Predictions of a model fitted to DFT (not first-principles results).

Compound  Space group  Case  Theory  Electron work function [eV]
B$_{11}$SiZr$_{6}$(11$\bar{2}$1) surface  P$\bar{6}$2m  -  ML-r2SCAN meta-GGA  3.96
Y2OsAu  Fm-3m  (210) surface  ML-r²SCAN+rVV10  3.35
Bi$_{2}$CuNb$_{4}$(110) surface  I4/mcm  -  ML-r2SCAN meta-GGA  4.66
NaSc2S3  P-3m1  (0001) surface  ML-r2SCAN meta-GGA  1.54